Estimates for ideal, clean interfaces

| Formula | Theory | Remark | Work of separation [J/m²] |
|---|---|---|---|
| P63/mmc Hf (10-11) on Fm-3m CsF (100) | ML-estimated r²SCAN+rVV10 | this method failed a lab check: work of separation | 1.02 |
| Im-3m Nb (111) on Fm-3m Ir (111) | ML-estimated r²SCAN+rVV10 | - | 5.02 |
| P63/mmc Mg (10-10) on Pmc21 InGaN2 (100) [wurtzite (11-20)] | ML-estimated r²SCAN+rVV10 | this method failed a lab check: work of separation | 2.08 |
| P6/mmm ZrB2(0001) on P63mc BeO(0001)A | ML-estimated r²SCAN+rVV10 | this method failed a lab check: work of separation | 3.13 |